Rough figures, taken from calculations and perturbed at random

* θ-Al2O3, nearest-neighbour pair of the H_i defect and Ga occupying one Al site: approximate HSE06 binding energy for Ga_Al(0) + H_i(+1) → Ga_Al–H_i(+1) 0.08 eV
* monoclinic HfO2, nearest-neighbor pair of a Ta_Hf substitution and a C_O substitution: approximate HSE06 location of ε(+4/+3) above the valence band edge 2.26 eV
* HfZrO4 in Pc, complex of Ta on the Hf site and the Hf vacancy, an ordered alloy: approximate HSE06 (remark: Ta_Hf–v_Hf(-4) may not be converged; Ta_Hf–v_Hf(-5) may not be converged) position of the -4/-5 level above the VBM 5.53 eV